Estimated by a model fitted to DFT

bulk 2H-WSe2, extra F atom between lattice sites directly beside interstitial H by estimated HSE06 => stabilization energy of the pair in F_i(-1) + H_i(+1) → F_i–H_i(0) 0.75 eV
cubic GaSb, P at a site normally held by Ga and substitutional I on the Sb site on neighbouring sites by ML-HSE06 => Fermi-level-dependent binding energy at the conduction band's bottom 0.94 eV
wurtzite GaN, first-neighbour pair formed by Ag at a site normally held by Ga and a single Si atom replacing Ga by estimated HSE06 => association energy for Ag_Ga(-2) + Si_Ga(+1) → Ag_Ga–Si_Ga(-1) 1.08 eV
monoclinic HfO2 (P21/c), single Hf interstitial and the Co_i defect on neighbouring sites by estimated HSE06 => fixed-charge binding energy (q = +2) 0.56 eV
ZrSiO4 (I41/amd), one Ga atom in place of a host Zr atom in the first coordination shell of substitutional Ti on the Si site by ML-HSE06 => pair binding energy (Ga_Zr(-1) + Ti_Si(-2) → Ga_Zr–Ti_Si(-3)) -0.07 eV
bulk hexagonal BN, As_N-C_N complex by ML-predicted HSE06 => binding energy (attraction positive) for As_N(+1) + C_N(+1) → As_N–C_N(+2) 1.24 eV
wurtzite AlN, nearest-neighbour pair of the C_N substitutional defect and the Mo-on-Al substitution by ML-HSE06 => energy released by the reaction C_N(-1) + Mo_Al(0) → C_N–Mo_Al(-1) 0.5 eV
wurtzite ZnO, nitrogen substituting for oxygen next to a chromium atom at an interstitial site by ML-estimated HSE06 => binding energy for all-neutral constituents 2.03 eV
zinc-blende ZnSe, aluminum on the zinc site paired with a carbon atom occupying a zinc site by estimated HSE06 => binding energy for Al_Zn(+1) + C_Zn(-2) → Al_Zn–C_Zn(-1) 0.99 eV
C (Fd-3m), P_C-Cu_i pair by surrogate HSE06 => binding energy (positive if they attract) (P_C(0) + Cu_i(-1) → P_C–Cu_i(-1)) 1.67 eV
ZnTe (F-43m), single Cu interstitial adjacent to the Mn interstitial by ML-estimated HSE06 => association energy for Cu_i(-1) + Mn_i(0) → Cu_i–Mn_i(-1) 0.5 eV
θ-Al2O3, Na at an Al site next to a H interstitial by estimated HSE06 => complex binding energy for total charge -1 1.84 eV
Hf0.5Zr0.5O2 in hafnia's polar orthorhombic form, with Hf and Zr in alternate (001) planes, S replacing an O atom paired with Si substituting for O by ML-HSE06 => binding energy (positive if they attract) (S_O(0) + Si_O(+4) → S_O–Si_O(+4)) 1.04 eV
rutile GeO2, Te replacing an O atom paired with interstitial H by estimated HSE06 => binding energy in the neutral charge state 0.23 eV
bixbyite In2O3 (Ia-3), complex of C on the In site and substitutional Ge on the In sublattice by surrogate HSE06 => complex binding energy with E_F at mid-gap 0.35 eV
rutile SnO2, Sr occupying one Sn site and Y occupying one Sn site on neighbouring sites by ML-HSE06 => binding energy of the 0 complex 1.13 eV
monoclinic ZrO2, As_O-H_i complex by ML-predicted HSE06 => pair binding energy (As_O(+5) + H_i(+1) → As_O–H_i(+6)) -0.41 eV
In0.5Ga0.5As, with In and Ga in alternate (001) planes (the real alloy is mostly random), Br_As-Sc_In complex by estimated HSE06 => stabilization energy of the pair in Br_As(+2) + Sc_In(0) → Br_As–Sc_In(+2) 0.09 eV
3C-SiC, Au substituting for Si paired with a Cl interstitial by surrogate HSE06 => pair binding energy for a Fermi level at mid-gap 1.51 eV
zinc-blende ZnS (F-43m), Mg atom occupying a Zn site beside an Al atom occupying a Zn site by estimated HSE06 => binding energy evaluated at mid-gap 0.06 eV
CaF2 (Fm-3m), substitutional Ti on the Ca site and Na occupying one Ca site on neighbouring sites by ML-estimated HSE06 => defect-pair binding energy for Na_Ca(0) + Ti_Ca(+2) → Na_Ca–Ti_Ca(+2) 0.4 eV
β-Si3N4, Ta at a site normally held by Si and the Hf-on-Si substitution side by side by ML-HSE06 => Fermi-level-dependent binding energy at the conduction band's bottom -0.22 eV
β-Ga2O3 (C2/m), Y-on-Ga substitution paired with the Ni_i defect at nearest-neighbour distance by ML-HSE06 => Fermi-level-dependent binding energy at the host's own trapped hole's level 0.04 eV
α-quartz SiO2 (P3221), P on Si's site next to S on O's site by ML-predicted HSE06 => binding energy (positive if they attract) (between neutral defects) 0.74 eV